Compound & Method & Remark & Valence band offset ΔE_v (positive if lower in the second layer) [eV] \\
\hline
junction between KNb0.25Sb0.75O3 and CaSnO3 grown on SrSnO3(001) & an ML model of a dielectric-dependent hybrid+SOC & this method failed a lab check & 0.38 \\